Estimates, from a fitted model

# ML-estimated bandgap [eV]; ML-estimated modulus of elasticity [GPa]
Al1 Cs2 Na3 O4: 4.2 58
Mg1 Se6 Si2 Tl4: 1.8 29.4
S1 Sb1 Se1 Tl1: 1.3 27.4
Cd0.97Zn0.03Te: 1.5 38.5
Al1 Sc1 Se3: 2.1 52
Cd0.4Ni0.6O: 2.7 166
CuAlP2O6: 3.7 127
Ni1 S12 Se1 Sr2 V4: 0.72 52
C1 Ce2 O2: 1.1 136
SnGe3Te3.92Se0.08: 0.54 43.4
H6 K1 Mo1 Tl2 [Fm-3m]: 2.4 28.1
Nb2 O11 P2 Pb1: 3.2 115
As3 Fe3 O13 Sr1: 2.2 111
Mg0.02Cd0.98Se3F: 2.1 37.8
Ca2 Mg1 Mo1 O6 [I4/m]: 2.7 194
Ag2MgSn0.63Ge0.37Se4: 1.6 38.3